Surrogate-model predictions

## cubic iridium (110)/hexagonal LiPd (10-11) interface
ML-estimated r²SCAN+rVV10 results
ideal work of separation (W_sep): 3.62 J/m²

## cubic SrPd2 (111)/tetragonal pentaniobium trisilicide (101) interface
ML-estimated r²SCAN+rVV10 results
ideal work of separation (W_sep): 2.62 J/m²

## I4/mmm TiH2(101) on P4/nmm SnO(001)
ML-estimated r²SCAN+rVV10 results
remark: this method failed a lab check: work of separation
ideal work of separation (W_sep): 0.63 J/m²

## P63/m Nb3Se4(10-10) on P6/mmm NbAu2(10-11)
ML-estimated r²SCAN+rVV10 results
ideal work of separation (W_sep): 1.82 J/m²

## tetragonal Ti5Se4 (100)/tetragonal copper indium sulfide (101) interface
ML-estimated r²SCAN+rVV10 results
remark: this method failed a lab check: work of separation
ideal work of separation (W_sep): 0.57 J/m²

## Fm-3m Pb(110) on Pcca BiGaO3(100)
ML-estimated r²SCAN+rVV10 results
remark: this method failed a lab check: work of separation
ideal work of separation (W_sep): 0.66 J/m²

## trigonal discandium carbide (01-11)/tetragonal silver gallium sulfide (110) interface
ML-estimated r²SCAN+rVV10 results
remark: this method failed a lab check: work of separation
ideal work of separation (W_sep): 2.18 J/m²

## Pm-3m TaIr3(111) on C2/m Nb6C5(11-1)
ML-estimated r²SCAN+rVV10 results
ideal work of separation (W_sep): 3.89 J/m²

## hexagonal LaGa2 (0001)/trigonal Sb2Te (0001) interface
ML-estimated r²SCAN+rVV10 results
ideal work of separation (W_sep): 2 J/m²

## monoclinic Nb2Se (100)/corundum-type chromia (01-12) interface
ML-estimated r²SCAN+rVV10 results
remark: this method failed a lab check: work of separation
ideal work of separation (W_sep): 1.74 J/m²

## P63/m Nb3Se4(10-10) on Pm-3m CoAl(110)
ML-estimated r²SCAN+rVV10 results
ideal work of separation (W_sep): 1.69 J/m²

## Ti(0001) on Hf-ended SrHfO3(101) (orthorhombic perovskite structure)
ML-estimated r²SCAN+rVV10 results
remark: this method failed a lab check: a work of adhesion's change between two substrates
separation work: 2.19 J/m²

## trigonal tellurium (10-10)/cubic LuNiSb (100) interface
ML-estimated r²SCAN+rVV10 results
ideal work of separation (W_sep): 1.5 J/m²

## cubic rubidium oxide (110)/cubic cesium lead fluoride (100) interface
ML-estimated r²SCAN+rVV10 results
ideal work of separation (W_sep): 0.8 J/m²

## orthorhombic barium carbonate (001)/orthorhombic OsAs2 (010) interface
ML-estimated r²SCAN+rVV10 results
ideal work of separation (W_sep): 0.34 J/m²

## trigonal tin diselenide (0001)/tetragonal zinc cyanamide (110) interface
ML-estimated r²SCAN+rVV10 results
ideal work of separation (W_sep): 0.28 J/m²

## Pnma SrHfO3(010) on Fd-3m ZnRh2O4(100)
ML-estimated r²SCAN+rVV10 results
ideal work of separation (W_sep): 2.25 J/m²

## hexagonal cobalt (0001)/hexagonal zinc sulfide (0001)A interface
ML-estimated r²SCAN+rVV10 results
remark: this method failed a lab check: work of separation
ideal work of separation (W_sep): 1.55 J/m²

## hexagonal BaAg5 (0001)/tetragonal Ba2Nb5O9 (001) interface
ML-estimated r²SCAN+rVV10 results
ideal work of separation (W_sep): 1.38 J/m²

## tetragonal calcium peroxide (001)/tetragonal germanium dioxide (100) interface
ML-estimated r²SCAN+rVV10 results
ideal work of separation (W_sep): 0.44 J/m²

## orthorhombic Na2PtO2 (011)/chalcopyrite copper aluminum ditelluride (103) interface
ML-estimated r²SCAN+rVV10 results
ideal work of separation (W_sep): 0.64 J/m²

## P6/mmm TiB2(10-12) on Pnnm RuAs2(101)
ML-estimated r²SCAN+rVV10 results
remark: this method failed a lab check: work of separation
ideal work of separation (W_sep): 3.4 J/m²

## cubic V3Sb (110)/Cu3Au-type NbIr3 (111) interface
ML-estimated r²SCAN+rVV10 results
ideal work of separation (W_sep): 5.22 J/m²

## orthorhombic CaTi2O4 (001)/cubic lanthanum monoselenide (100) interface
ML-estimated r²SCAN+rVV10 results
ideal work of separation (W_sep): 1.09 J/m²

## trirutile-type magnesium tantalate (100)/rhombohedral AgScO2 (01-12) interface
ML-estimated r²SCAN+rVV10 results
ideal work of separation (W_sep): 0.89 J/m²

## cubic lanthanum dihydride (111)/hexagonal LiPd (10-11) interface
ML-estimated r²SCAN+rVV10 results
ideal work of separation (W_sep): 1.67 J/m²

## cubic praseodymium hexaboride (111)/orthorhombic Ti3B4 (001) interface
ML-estimated r²SCAN+rVV10 results
ideal work of separation (W_sep): 2.59 J/m²

## cubic vanadium dihydride (110)/cubic chromium nitride (100) interface
ML-estimated r²SCAN+rVV10 results
remark: this method failed a lab check: work of separation
ideal work of separation (W_sep): 2.64 J/m²

## Hf(0001) on YB-ended YB2(11−21) (aluminium diboride structure)
ML-estimated r²SCAN+rVV10 results
remark: this method has passed no lab check, and failed one on pairs that react
separation work: 3.67 J/m²

## Fm-3m Pt(110) on I4/mmm Sr2TiO4(110)
ML-estimated r²SCAN+rVV10 results
remark: this method failed a lab check: work of separation
ideal work of separation (W_sep): 1.47 J/m²

## Pnma LaYO3(100) on P-3m1 Pr2O2S(0001)
ML-estimated r²SCAN+rVV10 results
ideal work of separation (W_sep): 1.38 J/m²

## Fm-3m AcH2(111) on P-3m1 MgO2H2(0001)
ML-estimated r²SCAN+rVV10 results
remark: this method failed a lab check: work of separation
ideal work of separation (W_sep): 0.14 J/m²